The numbers that follow are not calculations or measurements: all are machine-learned estimates of what the specified method would give. Some random noise has been added.

For the binding energy (positive if they attract) (between neutral defects) of a selenium atom occupying an oxygen lattice site neighboring boron in an interstitial position in zircon-type ZrSiO$_{4}$, surrogate HSE06 yields 0.17 eV.
If you need the total neutral-cluster binding energy for the Te2AsV complex in α-germanium, surrogate HSE06 gives 6.3 eV.
Question: For the Zn_i defect held at the Se4V cluster in diamond-cubic Ge, what is the incremental binding energy (separate cluster and interstitial minus the combined complex, all neutral) in surrogate HSE06? Answer: about 1.7 eV.
The solute segregation energy (energy with the dopant at its preferred interface site less that with it in the semiconductor) obtained with surrogate r2SCAN for nitrogen on a host lattice site at the boundary between Si(110) and a film of Al (remark: an idealized interface) is -2.9 eV.
When a film of Ir(111) on SrF₂(110) (fluorite structure) with 4.3 sulfur atoms per square nanometre at the interface (remark: not checked against measurements) is treated with surrogate r2SCAN, the relaxed work of separation (cost per unit area of detaching the film, with the impurity on the more favourable face) is 0.15 J/m².
Surrogate HSE06 | bromine at the germanium position adjacent to arsenic at the silicon position (Br(Ge)–As(Si)) in zinc-blende SiGe (modeled as an ordered alloy) | E_bind (positive if bound) for neutral pair from neutral constituents | about 1.94 eV
With exchange and correlation described by surrogate r2SCAN, the relaxed film-substrate work of separation for Au(111) in contact with NbSi₂(112̄1) (C40 structure) across an interface containing 1.2e15 atoms/cm² of carbon (remark: not checked against measurements) is 0.38 J/m².
The surrogate r2SCAN data give the dopant segregation energy (best interface site relative to the semiconductor interior, negative if the interface is preferred) for nickel at an interstitial site at the ScGe/SiGe(100) interface (remark: an idealized interface) as -0.86 eV.
Property: Eb (neutral defects, positive = bound); system: C replacing O paired with Si replacing O in rutile TiO₂ (P4₂/mnm); surrogate HSE06 value: 0.8 eV.
Note on Si-ended CoSi(111) (FeSi structure) covered first with manganese at 0.88 monolayer coverage and then with Au(001) (remark: not checked against measurements): work of separation after relaxation with surrogate r2SCAN is 2.9 J/m².
At the surrogate HSE06 level, the association energy for neutral pair from neutral constituents (positive means attraction) for a Mn–Fe defect pair (Mn(i)–Fe(i)) in zinc blende Si0.5Ge0.5 (F-43m, cubic, compositionally ordered alloy) is 1.0 eV.
[surrogate r2SCAN] The segregation energy (dopant energy at the best interface site minus that inside the semiconductor) for a substitutional aluminum atom at an interface site in the YRh/Si(111) stack (remark: an idealized interface) is -1.41 eV.
If you need the pair binding energy (positive = bound) for neutral pair from neutral constituents for C at a substitutional site adjacent to the vanadium interstitial in silicon-I, surrogate HSE06 gives 0.5 eV.
We report the surrogate HSE06 trap binding energy (last interstitial only, all species neutral, positive if trapped) for the Ga2V complex in α-germanium after capturing carbon at an interstitial site as about 5.2 eV.
The surrogate r2SCAN relaxed separation work (lower of the values for leaving the impurity on the film or on the substrate) for Cu(111) on MoSi-ended Mo₃Si(001) (A15 structure) with 4.2e14 atoms/cm² of chlorine where the two meet (remark: not checked against measurements) is 0.24 J/m².
The surrogate HSE06 prediction for the binding energy (positive if they attract) (between neutral defects) of the complex formed by a substitutional bismuth impurity at the germanium site and iron in an interstitial position in zinc blende Si$_{0.5}$Ge$_{0.5}$ (F-43m, cubic, an ordered alloy) is 0.6 eV.
In this work, the binding energy of the complex (energy cost of separating the pair) for neutral defects for O at an interstitial site next to a substitutional Bi atom (O(i)–Bi(Si)) in Si (silicon) at the surrogate HSE06 level is 0.4 eV.
